Q: What does ML-r2SCAN+U+rVV10 give for trigonal Rb₃AgCo₂Br₈ (rubidium silver cobalt bromide) [P3̄m1, No. 164]?
A: The distance to the next conduction band of its spin is 0.05 eV.

Task: estimate the ML-r2SCAN with HSE06 band edges result for O on F's site in RaMoTeO5F2 [P21/c] (remark: further charges may be stable).
Answer: transition level below conduction band (+1/0) 2.85 eV

Task: estimate the ML-DFT-r2SCAN result for Sc6NiS2 [P-62m].
Answer: rms Fermi velocity 1.93 ×10⁵ m/s

Q: What does ML-r2SCAN+rVV10 give for monoclinic CuAl(112̄)/cubic CdSe(110)?
A: The shortest distance across is 2.37 Å.

Task: estimate the ML-DFT-r2SCAN result for U5Cu2Zn [I4/mcm].
Answer: lowest plasmon 14.9 eV

Task: estimate the ML-r2SCAN+rVV10 result for monoclinic FrRbZn₂Sb₂ (francium rubidium zinc antimonide) [C2/c, No. 15].
Answer: cohesive energy 2.23 eV/atom

Q: What does ML-r2SCAN+rVV10 give for half-Heusler PrNiBi?
A: The hydrostatic bulk modulus is 82 GPa.

Q: What does ML-DFT-PBEsol give for YNiH3 [Cmcm]?
A: The Young's modulus is 155 GPa.

Task: estimate the ML-DFT-r2SCAN result for monoclinic Mn₅P₂ (manganese phosphide) [C2/c, No. 15].
Answer: interband ε2 (0.75 eV) 46.4

Task: estimate the ML-r2SCAN+SOC result for SrZn2MoN4 [Pnma].
Answer: conduction spin splitting coefficient α 0.0000 eV Å

Task: estimate the ML-HSEsol result for tetragonal SrSiP₂ [I4̄2d, No. 122].
Answer: predicted band gap with spin-orbit coupling 1.71 eV

Q: What does ML-DFT-r2SCAN give for cubic Sc-Nb-Mo-Ir compound ScNbMoIr [F4̄3m, No. 216]?
A: The interband ε2 (2 eV) is 29.4.

Task: estimate the ML-DFT-r2SCAN result for monoclinic V-Nb compound V₆Nb₅ [C2/m, No. 12].
Answer: reflectance (650 nm) 57.9 %

Q: What does ML-DFT-r2SCAN give for triclinic LiH₂As₃O₉ [P1̄, No. 2]?
A: The elastic constant (C33) is 84 GPa.

Task: estimate the ML-DFT-r2SCAN result for TiCoB3 [Cmcm].
Answer: hydrostatic bulk modulus 278 GPa

Task: estimate the ML-DFT-r2SCAN result for orthorhombic Ti-Al compound TiAl₅ [Pmma, No. 51].
Answer: wavelength (dip in reflectance) 517 nm